Estimates, from a fitted model

For each compound: ML-estimated band-gap energy [eV]; ML-estimated Debye temperature [K]; ML-estimated melting point T_m [K]
Al5.76In0.24S7: 3.0 370 1310
CeNb0.97Ta0.03O4: 3.2 400 2140
SnO1.9Te0.1: 3.2 480 1821
BO39W24: 1.0 390 2001
Cs3Mo2Br7.65Cl1.35: 2.4 130 904
Mn3SbS3F3: 2.5 290 1154
Zn5.4GaSn0.6O8: 3.0 430 1836
CdCu2MoI4Cl2: 1.9 140 770